Neural-network predictions for real and hypothetical materials (not calculations)

ML-r²SCAN+rVV10 with HSE06 band edges run on Pt(111) on Na2O(110) (antifluorite structure) finished: barrier height Φ_Bn = 1.4 eV
ML-r²SCAN+rVV10 with HSE06 band edges run on Ca-terminated orthorhombic perovskite-type CaZrO3(010)–Co(0001) interface finished: barrier height Φ_Bn = 1.9 eV